Q: What does ML-hybrid DFT (HSE06) give for ScUSe (Cmcm)?
A: The estimated VBM–CBM gap is 0.00 eV.

Q: What does ML-DFT (r2SCAN) give for the (110) surface plane of GeSi (F-43m)?
A: The valence band maximum below the vacuum level is 5.04 eV.

Q: What does ML-hybrid DFT (HSE06) give for Sr3Mg3V4O16 (C2/m)?
A: The estimated VBM–CBM gap is 5.04 eV.

Q: What does ML-r2SCAN+rVV10 give for amorphous Ta64Cr24Sr12 oxide (remark: a learned potential made the glass)?
A: The ΔE_form is -2.93 eV/atom.

Task: estimate the ML-r2SCAN+rVV10 result for Zr-Si-O-N glass (cation ratio Zr:Si = 70:30, N/(N+O) = 0.23) (remark: a learned potential made the glass).
Answer: tensile modulus 130 GPa

Q: What does ML-DFT (r2SCAN) give for the (10-14) surface plane of Ir3Mg2Ru (R-3m)?
A: The γ_surf is 2.03 J/m².

Task: estimate the ML-r2SCAN+rVV10 result for Al–Ge–Te–S glass (10 at.% Al, 17 at.% Ge, 69 at.% Te and 4 at.% S) (remark: a learned potential made the glass).
Answer: density 5.18 g/cm³

Task: estimate the ML-r2SCAN with HSE06's shift result for Ta0.4Ge0.31Hf0.29Ox glass (remark: a learned potential made the glass; this method failed a lab check).
Answer: estimated optical gap E_opt from Tauc extrapolation 5.00 eV

Task: estimate the ML-r2SCAN+rVV10 result for Ag2AsSbTe4 (P2/m).
Answer: shear modulus 24.1 GPa

Task: estimate the ML-DFT (r2SCAN) result for the (100) surface plane of AgCoIr3Pt3Sc12 (Pmm2).
Answer: electron work function 3.40 eV

Q: What does ML-DFT (r2SCAN) give for the (100) surface plane of BRh3Sn (Pm-3m)?
A: The electron work function is 4.35 eV.

Q: What does ML-GW (G0W0@r2SCAN) give for Ac4AuNaO8 (Cmmm)?
A: The estimated VBM–CBM gap is 3.74 eV.

Q: What does an ML model of the study of a defect (r2SCAN+rVV10, against HSE06's band edges, with one trapped carrier's self-interaction removed) give for a vanadium-for-Mg substitution in Mg4STe3 (Pmm2) (remark: further charges may be stable)?
A: The E_f(defect) at E_F = (E_V + E_C)/2 for the most favorable chemical potentials is 1.19 eV.

Task: estimate the ML-HSE06 + spin-orbit coupling result for In0.1875Ga0.8125As0.5625P0.4375/Cd0.125Mg0.875S on InAs(001) (remark: this method failed a lab check).
Answer: conduction band step from In0.1875Ga0.8125As0.5625P0.4375 to Cd0.125Mg0.875S 0.83 eV

Task: estimate the ML-r2SCAN+rVV10 with HSE06 band edges result for single-layer PtSe2 contacted by In(101) (remark: this method failed a lab check).
Answer: φ_Bn 0.62 eV

Task: estimate the ML-DFT (r2SCAN) result for a Co3Ru electrode on HfO2, interfacial oxygen 4.5 nm⁻² (remark: a learned potential made the glass).
Answer: ideal work of separation with unrelaxed surfaces 2.46 J/m²